ML-HSE06 predicts that sodium plutonium uranium oxide (Na2PuU3O12) (R-3m) has an estimated bandgap of 2.95 eV. ML-HSE06 gives potassium rubidium titanium oxide (K4Rb2Ti2O7) (P21/c) an estimated bandgap of 5.01 eV. ML-HSE06+D3 predicts that CsAl2SbTe2 (P-4m2) has an estimated bandgap of 1.64 eV. ML-HSE06 predicts that copper rhodium selenide (CuRhSe4) (P2/m) has an estimated bandgap of 0.00 eV. ML-HSE06 gives intermetallic Na4NiRhBi6 (C2) an estimated bandgap of 0.00 eV. ML-HSE06 predicts that Hf12Ta18HgH30N4 (P-1) has an estimated bandgap of 0.00 eV. ML-HSE06 gives silver iridium fluoride (Ag3IrF8) (C2) an estimated bandgap of 0.85 eV. ML-HSE06 gives Na3BeP4IrNO13 (P-1) an estimated bandgap of 2.54 eV. ML-HSE06 gives praseodymium bismuth selenide (PrBi3Se6) (P21/m) (remark: 4f levels left out) an estimated bandgap of 1.45 eV. ML-HSE06 predicts that intermetallic Co2Pd (Fm-3m) has an estimated bandgap of 0.00 eV. ML-HSE06 predicts that rubidium cesium lanthanum chloride (Rb2CsLaCl6) (P21/c) has an estimated bandgap of 6.71 eV. ML-HSE06 predicts that Sr6YTcNClO18 (C2/c) has an estimated bandgap of 2.34 eV. ML-HSE06 gives N12H10CrO6 (P21) an estimated bandgap of 2.95 eV. ML-HSE06 gives YMn2AlZr2N6 (Cm) an estimated bandgap of 2.18 eV. ML-HSE06 predicts that Cr4C3N (Pmm2) has an estimated bandgap of 0.00 eV. ML-HSE06 predicts that Bi12SMo3Te2O36 (P1) has an estimated bandgap of 3.19 eV. ML-HSE06 gives C10H15N3O8 (P1) an estimated bandgap of 5.03 eV. ML-HSE06 predicts that Li2Pa6O13 (C2/m) has an estimated bandgap of 0.30 eV. ML-HSE06 gives Sr5Ca12Sc15Bi4P4 (P-43m) an estimated bandgap of 0.00 eV. ML-HSE06 gives Ni2Np2O5Se2 (I4/mmm) an estimated bandgap of 0.25 eV. ML-HSE06 predicts that K2AlTl3Cd2F12 (P-1) has an estimated bandgap of 5.31 eV. ML-HSE06 predicts that NiSbO3 (Pnma) has an estimated bandgap of 0.43 eV. ML-HSE06 gives lithium zinc phosphide (LiZn4P3) (R-3m) an estimated bandgap of 1.17 eV. ML-HSE06 gives platinum selenide (Pt3Se2) (P21/c) an estimated bandgap of 0.00 eV. ML-HSE06 gives Tl2SiF6 (R-3m) an estimated bandgap of 6.27 eV. ML-HSE06+D3 gives AgZn2InS4 (R3) an estimated bandgap of 2.22 eV. ML-DD-r2SCANH gives KAg2SbS4 (P3221) an estimated bandgap of 2.02 eV. ML-HSE06 predicts that intermetallic Ni3IrAu3 (Pmm2) has an estimated bandgap of 0.00 eV. ML-HSE06 predicts that RbAuSiS3 (C2/m) has an estimated bandgap of 2.75 eV. ML-HSE06 predicts that cesium bismuth telluride (CsBiTe2) (P63/mmc) has an estimated bandgap of 1.51 eV. ML-HSE06 gives barium tin oxide (BaSnO2) (P21/c) an estimated bandgap of 2.31 eV. ML-HSE06+D3 predicts that NiZn3(SeH)Se3Cl (P21/m) has an estimated bandgap of 1.83 eV.